These calculated values have been blurred a little, so none is exact

According to approximate DFT-HSE06, N on O's site next to a vacancy of O in HfO2 (Pca21) (remark: a level of N_O–v_O may be missing) has a pair binding energy (> 0 is attractive) for N_O^{-} + Vac_O^{2-} -> (N_O–Vac_O)^{3-} of -0.02 eV.